Calculated results with some random noise added

| Compound | System | Method | Remark | Result |
|---|---|---|---|---|
| tetragonal rutile SnO₂ | Hᵢ-N_{O} | approximate hybrid DFT (HSE06) | - | pairing energy (positive means attraction) for neutral defects 2.01 eV |
| AlN | Y_{Al}-Ge_{Al} | approximate hybrid DFT (HSE06) | the host may rearrange around Ge_Al–Y_Al(-2); some electrons of Ge_Al–Y_Al(-2) may be the host's own; a lower state of Ge_Al–Y_Al(-2) may be missing | pairing energy (positive means attraction) for (Ge_{Al}-Y_{Al})′′ from Ge_{Al}′ + Y_{Al}× + e⁻ 0.55 eV |